compound & symmetry & functional & result \\
\hline
TiZn$_{11}$ & Pm$\bar{3}$m, #221 & ML-r2SCAN, quasi-harmonic to first order & r2SCAN-calculated average linear thermal expansivity at T = 300 K 17.9 10⁻⁶/K \\
Pd$_{2}$Zn$_{3}$Al$_{3}$ & Pmmm, #47 & ML-r2SCAN, quasi-harmonic to first order & r2SCAN-calculated average linear thermal expansivity at T = 300 K 16.4 10⁻⁶/K \\
BaNi3O4 & Cm & ML-r2SCAN, quasi-harmonic to first order & r2SCAN-calculated average linear thermal expansivity at T = 300 K 9.2 10⁻⁶/K \\
Mn3Be2Cr3N8 & P1 & ML-r2SCAN, quasi-harmonic to first order & r2SCAN-calculated average linear thermal expansivity at T = 300 K 5.6 10⁻⁶/K \\
Sr$_{2}$Mg$_{3}$O$_{8}$ & C2/m, #12 & ML-r2SCAN, quasi-harmonic to first order & r2SCAN-calculated average linear thermal expansivity at T = 300 K 10.5 10⁻⁶/K \\
BeGe2P2 & P-4 & ML-r2SCAN+rVV10, quasi-harmonic to first order & r2SCAN-calculated average linear thermal expansivity at T = 300 K 5.3 10⁻⁶/K \\
Cs$_{3}$As$_{11}$Pd$_{3}$O$_{27}$ & Pm, #6 & ML-r²SCAN & average linear thermal expansivity at T = 300 K 11.9 10⁻⁶/K \\
rhodium(IV) fluoride & Pnma, #62 & ML-r²SCAN & average linear thermal expansivity at T = 300 K 20.3 10⁻⁶/K \\
Rh13Ge3 & Pm-3m & ML-r²SCAN & average linear thermal expansivity at T = 300 K 10.3 10⁻⁶/K \\
TiNb5 & C2/m & ML-r2SCAN, quasi-harmonic to first order & r2SCAN-calculated average linear thermal expansivity at T = 300 K 7.5 10⁻⁶/K \\
mercury(II) selenide & P6$_{3}$mc, #186 & ML-r2SCAN, quasi-harmonic to first order & r2SCAN-calculated average linear thermal expansivity at T = 300 K 5.1 10⁻⁶/K \\
AcIr$_{2}$In$_{2}$ & I4/mmm, #139 & ML-r²SCAN & average linear thermal expansivity at T = 300 K 10.2 10⁻⁶/K \\
V5FeAu6 & C2 & ML-r²SCAN & average linear thermal expansivity at T = 300 K 13.1 10⁻⁶/K \\
Cu$_{2}$ZnSiTe$_{4}$ & I$\bar{4}$2m, #121 & ML-r2SCAN+rVV10, quasi-harmonic to first order & r2SCAN-calculated average linear thermal expansivity at T = 300 K 9.2 10⁻⁶/K \\
Hf$_{2}$Zr$_{3}$Sc$_{4}$Ge$_{3}$ & Cmcm, #63 & ML-r2SCAN, quasi-harmonic to first order & r2SCAN-calculated average linear thermal expansivity at T = 300 K 9.1 10⁻⁶/K \\
NiAl$_{3}$Ge$_{3}$ & R$\bar{3}$m, #166 & ML-r²SCAN & average linear thermal expansivity at T = 300 K 10.4 10⁻⁶/K \\
MgCoCuSn & F$\bar{4}$3m, #216 & ML-r2SCAN, quasi-harmonic to first order & r2SCAN-calculated average linear thermal expansivity at T = 300 K 19.6 10⁻⁶/K \\
Nb2TaGa & F-43m & ML-r2SCAN, quasi-harmonic to first order & r2SCAN-calculated average linear thermal expansivity at T = 300 K 7.4 10⁻⁶/K \\
Pt$_{2}$ZrO$_{6}$ & Pnnm, #58 & ML-r2SCAN, quasi-harmonic to first order & r2SCAN-calculated average linear thermal expansivity at T = 300 K 3.2 10⁻⁶/K \\
MgSnAs$_{2}$ & I$\bar{4}$2d, #122 & ML-r2SCAN+rVV10 & average linear thermal expansivity at T = 300 K 4.6 10⁻⁶/K \\
NbN & Fm-3m & ML-r2SCAN, quasi-harmonic to first order & r2SCAN-calculated average linear thermal expansivity at T = 300 K 7.7 10⁻⁶/K \\
La$_{3}$Sb$_{4}$ & I$\bar{4}$3d, #220 & ML-r2SCAN+rVV10 & average linear thermal expansivity at T = 300 K 12.8 10⁻⁶/K \\
K$_{3}$W$_{5}$O$_{15}$ & P$\bar{3}$m1, #164 & ML-r2SCAN, quasi-harmonic to first order & r2SCAN-calculated average linear thermal expansivity at T = 300 K 5.8 10⁻⁶/K \\
C$_{7}$H$_{20}$ClO$_{2}$PSi$_{2}$ & P$\bar{1}$, #2 & ML-r²SCAN & average linear thermal expansivity at T = 300 K 27.4 10⁻⁶/K \\
ScTi$_{4}$Se$_{8}$ & C2, #5 & ML-r2SCAN, quasi-harmonic to first order & r2SCAN-calculated average linear thermal expansivity at T = 300 K 11.9 10⁻⁶/K \\
SrCaMgAs2 & Cmc21 & ML-r2SCAN+rVV10, quasi-harmonic to first order & r2SCAN-calculated average linear thermal expansivity at T = 300 K 13.3 10⁻⁶/K \\
Sr$_{4}$PtO$_{6}$ & R$\bar{3}$c, #167 & ML-r2SCAN, quasi-harmonic to first order & r2SCAN-calculated average linear thermal expansivity at T = 300 K 11.9 10⁻⁶/K \\
MgAs$_{4}$O$_{9}$ & P2/c, #13 & ML-r2SCAN, quasi-harmonic to first order & r2SCAN-calculated average linear thermal expansivity at T = 300 K 7.2 10⁻⁶/K \\
Sc$_{6}$Nb$_{15}$N$_{16}$ & P$\bar{1}$, #2 & ML-r2SCAN, quasi-harmonic to first order & r2SCAN-calculated average linear thermal expansivity at T = 300 K 6.1 10⁻⁶/K \\
Sc$_{3}$VAs$_{3}$Ru & P4/mmm, #123 & ML-r2SCAN, quasi-harmonic to first order & r2SCAN-calculated average linear thermal expansivity at T = 300 K 10.4 10⁻⁶/K \\
Zr$_{4}$AlN$_{2}$ & Cmcm, #63 & ML-r2SCAN+rVV10, quasi-harmonic to first order & r2SCAN-calculated average linear thermal expansivity at T = 300 K 6.7 10⁻⁶/K \\
ZnGaAlO$_{4}$ & Imma, #74 & ML-r²SCAN & average linear thermal expansivity at T = 300 K 6.1 10⁻⁶/K \\